Surrogate-model predictions

[ML-predicted r²SCAN+rVV10] NbRh3(111)/WSi2(110) junction: work of separation = 5.02 J/m²
[ML-predicted r²SCAN+rVV10] Ca(111)/GeO2(100) (rutile type) (remark: this method failed a lab check: a work of adhesion's change between two substrates): work of separation = 2.45 J/m²
[ML-predicted r²SCAN+rVV10] Mo(111)/InF3(0001) junction (remark: this method failed a lab check: work of separation): work of separation = 1.58 J/m²
[ML-predicted r²SCAN+rVV10] Ce(111) on TiO2-ended SrTiO3(001) (cubic perovskite structure) (remark: this method failed a lab check: a work of adhesion's change between two substrates): work of separation = 2.39 J/m²